All values below are estimates from a machine-learned model of what the named method would give, not calculations or measurements. Some random noise has been added.

With estimated HSE06 hybrid DFT, the complex binding energy (neutral defects, energy cost of separating the pair) for Cu on Ge's site next to interstitial Al in zinc-blende SiGe (F-43m, an ordered alloy) is about 3.11 eV.
At the estimated r2SCAN meta-GGA level, the interfacial segregation energy for the PtGe<sub>2</sub> (CaCl2 type)/Ge(111) heterointerface hosting the Ru_i defect (remark: an idealized interface) is -2.71 eV.
For the stepwise interstitial binding energy for the Na_i defect attached to the dopant-decorated vacancy P2V in diamond cubic Si (Fd-3m) (remark: all defects neutral), the estimated HSE06 hybrid DFT value is 2.52 eV.
Note on Bi on Ge's site next to N on Ge's site in diamond-cubic Ge (Fd-3m): pairing energy (positive = bound) for neutral pair from neutral constituents with estimated HSE06 hybrid DFT is about 1.49 eV.
For the Fe-Ru pair (Fe_Si–Ru_i) in 4H-SiC, we find the estimated HSE06 hybrid DFT binding energy (energy cost of separating the pair) for neutral defects to be 3.4 eV.
In estimated HSE06 hybrid DFT, the E_bind (> 0 is attractive) for neutral defects associated with Ru_B-Pd_i in h-boron nitride is 1.9 eV.
Property: interfacial work of separation (both surfaces relaxed, impurity retained by the one that binds it more strongly); system: ReB<sub>2</sub>(11-20) (rhenium diboride type) covered first with 3/4 ML of carbon and then with Os(0001) (remark: not checked against measurements); estimated r2SCAN meta-GGA value: about 3.12 J m⁻².
With the estimated HSE06 hybrid DFT functional, the binding energy (positive if they attract) (between neutral defects) for the Ti–Ge complex (Ti_i–Ge_Zn) in wurtzite zinc monoxide (P63mc) works out to 0.2 eV.
